Estimates, from a fitted model

Columns: ML-estimated band gap [eV]; ML-estimated θ_D [K]; ML-estimated average atomic volume [Å³]
Sr3AlSbI2O12 = 4.0, 330, 15.12
Mn0.388Pt0.582S2 = 0.9, 270, 18.63
Sc1.5La1.5SbO7 = 4.5, 510, 13.21
NaGaGe2.85Si0.15Se8 = 2.4, 190, 26.4
Gd0.98Eu0.009Yb0.001Tb0.01AlO3 = 7.1, 600, 10.44
CuSb2MoO7 = 1.7, 300, 13.90
RbBi5Se8 = 0.48, 160, 29.8
SnTe0.99F0.01 = 0.24, 200, 31.6